Provenance: each value below was estimated by a machine-learned model emulating the named method, and none was calculated or measured. Some random noise has been added.

Density functional theory with surrogate HSE06 puts the pair dissociation energy (energy needed to split the neutral pair into isolated neutral defects) for a single H atom replacing O adjacent to one Te atom in place of a host O atom in GeO2 (P42/mnm) at 0.9 eV.
Estimated dopant segregation energy for Bi at a site normally held by Si at the SiGe(001) face beneath a layer of VGe2 (CrSi2 type) (remark: an idealized interface) (surrogate r2SCAN): -1.52 eV.
In the surrogate HSE06 description of a vacant site bordered by three In in substitutional positions in Ge (Fd-3m) with the Cl_i defect attached, the neutral-interstitial binding energy is 3.4 eV.
The short answer is that the surrogate HSE06 pair binding energy (energy of the isolated neutral defects minus that of the neutral pair) for Ag substituting for Ti adjacent to an interstitial Hf atom in TiO2 (I41/amd) is 6.8 eV.
Q: What is the surrogate HSE06 neutral binding energy (referenced to the two isolated neutral defects, positive if pairing is favoured) for an interstitial Cr atom captured by an empty O lattice site in Hf0.5Zr0.5O2 in hafnia's polar orthorhombic form, with Hf and Zr in alternate (001) planes? A: about 1.3 eV.
Within surrogate HSE06, the interstitial trapping energy for the complex formed when the Ta_i defect joins a cluster of four Ga substituted next to a vacancy in silicon (remark: all defects neutral) comes to about 2.3 eV.
With exchange and correlation described by surrogate HSE06, the pair stabilization energy (energy saved by combining two neutral defects into a neutral complex) for a single Mg atom replacing Si next to Bi substituting for Si in SiGe, ordered as zinc blende (the real alloy is random) is about 1.3 eV.
The value we adopt for the surrogate HSE06 defect-defect binding energy of a defect pair in germanium with the Mo_Ge substitutional defect next to Co on the Ge sublattice (remark: all defects neutral) is 1.0 eV.
For the segregation energy per dopant atom of the NbNi3/Si(111) interface with one Al atom in an interstitial position (remark: an idealized interface), surrogate r2SCAN yields -2.5 eV.
Turning to monolayer MoTe2 containing one Ag atom adsorbed on the sheet and one O atom adsorbed on the sheet as nearest neighbours (remark: all defects neutral), the surrogate HSE06 pairwise binding energy amounts to about 1.1 eV.
We consider Si (Fd-3m) containing one Fe atom in an interstitial position attached to the vacancy-centred Ge2V cluster, for which the surrogate HSE06 trap binding energy (last interstitial only, all species neutral, positive if trapped) is 3.8 eV.
The work of separation that surrogate r2SCAN+rVV10 assigns to Au(001)/NaCl(001) (rock salt structure) with 7.7 atoms of Cl per square nanometre between film and substrate (remark: this method failed a lab check: a work of adhesion's change between two substrates) is 0.5 J/m2.
For the Sc interstitial at an interface site in the ZrGe/Ge(001) stack (remark: an idealized interface), the best-site segregation energy at the surrogate r2SCAN level of theory is -2.32 eV.
The surrogate r2SCAN data give the bulk-to-interface segregation energy for a single P atom replacing Ge located at the Ge(110)/PtSi boundary (remark: an idealized interface) as -1.3 eV.
Modelling Sn substituting for Si where Cr3Ga meets Si(111) (remark: an idealized interface) with surrogate r2SCAN, one finds that the solute segregation energy (energy with the dopant at its preferred interface site less that with it in the semiconductor) is -1.0 eV.
Evaluating the association energy (energy released on pairing, with all species neutral) for Sr at a site normally held by Si adjacent to the Ga_Ge substitutional defect in SiGe with surrogate HSE06 gives about 0.98 eV.
Evaluating the total complex binding energy (summed formation energies of the neutral constituents minus that of the neutral cluster) for a complex of one vacancy and two Sb and two Ge on adjoining lattice sites in silicon with surrogate HSE06 gives 3.8 eV.
At the surrogate HSE06 level, the neutral binding energy (referenced to the two isolated neutral defects, positive if pairing is favoured) for an interstitial N atom in the first coordination shell of one Sb atom in place of a host O atom in ZrSiO4 is 4.0 eV.
